Estimates for ideal, clean interfaces

| crystal | method | remark | work of separation [J m⁻²] |
|---|---|---|---|
| Pnma Ir2Si(001) on P6/mmm HfB2(0001) | surrogate r2SCAN+rVV10 | - | 5.67 |
| A15 Nb$_{3}$Te(111)/tetragonal WB(001) interface | surrogate r2SCAN+rVV10 | - | 3.75 |
| cubic FeRh(100)/cubic HfO$_{2}$(111) interface | surrogate r2SCAN+rVV10 | this method failed a lab check: work of separation | 1.83 |
| tetragonal AgInSe$_{2}$(101)/fluorite ThO$_{2}$(111) interface | surrogate r2SCAN+rVV10 | - | 0.42 |
| Cmcm LaRh(001) on Pm-3m ZrRu(100) | surrogate r2SCAN+rVV10 | - | 3.23 |
| tetragonal NbPd$_{3}$(112)/hcp Os(0001) interface | surrogate r2SCAN+rVV10 | - | 5.43 |
| tetragonal Ti$_{2}$N(210)/D03 LaMg$_{3}$(111) interface | surrogate r2SCAN+rVV10 | - | 2.33 |
| bcc Ta(110)/orthorhombic ScAlO$_{3}$(100) interface | surrogate r2SCAN+rVV10 | this method failed a lab check: work of separation | 2.22 |
| Pm-3m FeNi3(100) on Fm-3m Ba2MgWO6(100) | surrogate r2SCAN+rVV10 | this method failed a lab check: work of separation | 2 |
| fcc Al(100)/rhombohedral InF$_{3}$(11-20) interface | surrogate r2SCAN+rVV10 | this method failed a lab check: work of separation | 1.54 |
| Pnma SrCaSn(001) on R3m ZrCl2(0001) | surrogate r2SCAN+rVV10 | - | 0.26 |
| cubic PdCu$_{3}$(110)/tetragonal NdOBr(001) interface | surrogate r2SCAN+rVV10 | this method failed a lab check: work of separation | 0.52 |
| rhombohedral Bi$_{4}$Se$_{3}$(0001)/hexagonal CdSe(11-20) interface | surrogate r2SCAN+rVV10 | this method failed a lab check: work of separation | 0.28 |
| hexagonal Nb$_{3}$Te$_{4}$(10-10)/hexagonal Ti$_{2}$AlC(0001) interface | surrogate r2SCAN+rVV10 | - | 2.45 |
| bcc W(100)/marcasite-type CuSe$_{2}$(101) interface | surrogate r2SCAN+rVV10 | - | 4.44 |
| orthorhombic HfSi$_{2}$(010)/α-Po(100) interface | surrogate r2SCAN+rVV10 | - | 1.82 |
| cubic FeCo(110)/orthorhombic YGe(010) interface | surrogate r2SCAN+rVV10 | - | 3.14 |
| cubic Sc$_{3}$InN(100)/tetragonal CoGa$_{3}$(100) interface | surrogate r2SCAN+rVV10 | - | 2.66 |
| tetragonal Y$_{2}$BiO$_{2}$(101)/CsCl-type HoHg(100) interface | surrogate r2SCAN+rVV10 | - | 2.26 |
| cubic DyH$_{2}$(111)/B2 TbMg(111) interface | surrogate r2SCAN+rVV10 | - | 1.39 |
| monoclinic Pd$_{5}$B$_{2}$(100)/hexagonal WC(10-10) interface | surrogate r2SCAN+rVV10 | - | 3.09 |
| cubic MgAu(110)/C15 YRh$_{2}$(110) interface | surrogate r2SCAN+rVV10 | - | 2.65 |
| cubic SrTl(111)/L12 ScRh$_{3}$(110) interface | surrogate r2SCAN+rVV10 | - | 2.69 |
| cubic Ge(110)/tetragonal SnF$_{4}$(001) interface | surrogate r2SCAN+rVV10 | - | 0.47 |
| D03 LaMg$_{3}$(100)/orthorhombic IrSi(011) interface | surrogate r2SCAN+rVV10 | - | 2.96 |
| L10 NbIr(100)/orthorhombic CoGe$_{2}$(110) interface | surrogate r2SCAN+rVV10 | - | 4.24 |
| cubic Ir(100)/L10 NbIr(101) interface | surrogate r2SCAN+rVV10 | - | 5.64 |
| fcc Pt(110)/rhombohedral MgTiO$_{3}$(01-12) interface | surrogate r2SCAN+rVV10 | this method failed a lab check: work of separation | 1.66 |
| Im-3m Fe(110) on Pa-3 ZnSe2(110) | surrogate r2SCAN+rVV10 | this method failed a lab check: work of separation | 2.28 |
| cubic ZrRh$_{3}$(100)/rhombohedral RbLuSe$_{2}$(10-11) interface | surrogate r2SCAN+rVV10 | this method failed a lab check: work of separation | 1.52 |
| Be(0001) on Bi2O3(010) (bismite structure) | surrogate r2SCAN+rVV10 | this method failed a lab check: a work of adhesion's change between two substrates | 1.19 |
| hexagonal SrPd$_{5}$(11-21)/CsCl-type TmTl(111) interface | surrogate r2SCAN+rVV10 | - | 3.17 |